A fitted model's guesses for materials that may not exist

Rb4ThMo4O16 (C2/c), Nb on Th's site, in the growth that favours it most / ML-r2SCAN with HSE06 band edges (remark: further charges may be stable) / energy of defect formation with the Fermi level at the gap centre: 1.12 eV
Sc2WO6 (R-3) / ML-DFT (r2SCAN) / electronic part of the relative permittivity (εel): 4.74
CeCdCl6 (P-31m) / ML-r2SCAN+rVV10 / hole effective mass: 3.13 m0
Hf2W4O11Br2 (P-1) / ML-hybrid DFT (HSE06) / predicted band gap: 1.53 eV